Estimates for ideal, clean interfaces

[ML-predicted r²SCAN+rVV10] fcc Pt(110)/hexagonal LaGa2(10-11): interface separation energy = 4.32 J/m2
[ML-predicted r²SCAN+rVV10] monoclinic NbSb2(20-1)/orthorhombic ThSe2(101) (remark: this method failed a lab check: work of separation): interface separation energy = 0.45 J/m2
[ML-predicted r²SCAN+rVV10] Pm-3m BaNbO3(110) on P-4m2 AlInAs2(112) [zincblende (110)] (remark: this method failed a lab check: work of separation): interface separation energy = 1.41 J/m2
[ML-predicted r²SCAN+rVV10] P42/mnm CoGa3(111) on P63/mmc Pt2B(0001): interface separation energy = 3.19 J/m2
[ML-predicted r²SCAN+rVV10] I4/mmm SrGa4(112) on P4/nmm PaAs2(001): interface separation energy = 1.04 J/m2
[ML-predicted r²SCAN+rVV10] Pnnm NiSb2(010) on Ibam SiS2(010) (remark: this method failed a lab check: work of separation): interface separation energy = 0.23 J/m2
[ML-predicted r²SCAN+rVV10] α-MoB(001)/CaFe2O4-type SrIn2O4(001) (remark: this method failed a lab check: work of separation): interface separation energy = 1.57 J/m2
[ML-predicted r²SCAN+rVV10] tetragonal WSi2(101)/rhombohedral LiCoO2(0001) (remark: this method failed a lab check: work of separation): interface separation energy = 0.82 J/m2